Surrogate-model predictions

| Compound | Symmetry | Case | Method | Pair binding energy (Cd_Si(-2) + Cr_i(+1) → Cd_Si–Cr_i(-1)) [eV] |
|---|---|---|---|---|
| ZrSiO4 | I41/amd | nearest-neighbor pair of an extra, interstitial chromium atom and cadmium substituting for silicon | ML-HSE06 | 1.39 |